# Predictions of a model fitted to DFT for materials that may not exist

ML-r²SCAN+rVV10 run on PdNb4P2S20 [No. 15] finished: energy of formation = -0.66 eV per atom
ML-r²SCAN+rVV10 run on B6H10Pd2N20 [No. 14] finished: energy of formation = -0.21 eV per atom
ML-DFT-r2SCAN run on chromium carbide (Cr4C) [No. 12] finished: energy of formation = 0.12 eV per atom
ML-DFT-r2SCAN run on radium niobium oxide (RaNb2O6) [No. 38] finished: energy of formation = -3.06 eV per atom
ML-DFT-r2SCAN run on rhodium palladium phosphide (Rh2PdP) [No. 63] finished: energy of formation = -0.52 eV per atom
ML-DFT-HSE06 run on Ca3GeO4F2 [No. 36] finished: energy of formation = -3.04 eV per atom
ML-DFT-r2SCAN run on Rb3SbH2 [No. 2] finished: energy of formation = -0.37 eV per atom
ML-HSEsol run on cesium platinum sulfide (CsPtS4) [No. 19] finished: energy of formation = -0.58 eV per atom
ML-DFT-r2SCAN run on Ac12Ti11N2O37 [No. 11] finished: energy of formation = -3.54 eV per atom
ML-DFT-r2SCAN run on ruthenium germanide (Ru3Ge2) [No. 10] finished: energy of formation = -0.10 eV per atom
ML-DFT-r2SCAN run on La4Al4SiGePt2 [No. 38] finished: energy of formation = -0.93 eV per atom
ML-r²SCAN+rVV10 run on palladium tin arsenide (PdSnAs) [No. 14] finished: energy of formation = -0.35 eV per atom
ML-DFT-r2SCAN run on hafnium scandium cobalt antimonide (Hf18Sc5Co3Sb9) [No. 189] finished: energy of formation = -0.57 eV per atom
ML-DFT-r2SCAN run on Sr2NiSn8 intermetallic [No. 123] finished: energy of formation = -0.26 eV per atom
ML-r²SCAN+rVV10 run on manganese scandium oxide (MnSc2O4) [No. 62] finished: energy of formation = -3.31 eV per atom
ML-DFT-r2SCAN run on HfZr3Si4B2As [No. 38] finished: energy of formation = -0.80 eV per atom